Surrogate-model predictions

Task: estimate the ML-predicted r2SCAN+rVV10 result for cubic AlP(100) covered by B2 HoMg(100) (remark: this method failed a lab check: work of separation).
Answer: work of separation W$_{sep}$ 3.16 J/m²

Task: estimate the ML-predicted r2SCAN+rVV10 result for tetragonal Zr$_5$Te$_4$(110) covered by cubic SrPd$_2$(110).
Answer: work of separation W$_{sep}$ 1.81 J/m²

Q: What does ML-predicted r2SCAN+rVV10 give for monoclinic LaTaO$_4$(100) covered by rhombohedral KNdTe$_2$(10-14)?
A: The work of separation W$_{sep}$ is 0.68 J/m².

Q: What does ML-predicted r2SCAN+rVV10 give for the Sr-terminated SrZrO$_3$(010) (orthorhombic perovskite type)/Ba(110) interface (remark: this method failed a lab check: a work of adhesion's change between two substrates)?
A: The work of separation W$_{sep}$ is 0.82 J/m².

Q: What does ML-predicted r2SCAN+rVV10 give for anti-ThCr2Si2-type La$_2$BiO$_2$(103) covered by bcc Mo(110)?
A: The work of separation W$_{sep}$ is 1.99 J/m².

Task: estimate the ML-predicted r2SCAN+rVV10 result for P-31c Ti3O(10-10) on Im-3m Na(110).
Answer: work of separation W$_{sep}$ 1.04 J/m²

Q: What does ML-predicted r2SCAN+rVV10 give for cubic BaSnO$_3$(110) covered by cubic SrMg(111) (remark: this method failed a lab check: work of separation)?
A: The work of separation W$_{sep}$ is 2.46 J/m².

Task: estimate the ML-predicted r2SCAN+rVV10 result for tetragonal CuAl$_2$(110) covered by hexagonal MoC(11-20).
Answer: work of separation W$_{sep}$ 3.38 J/m²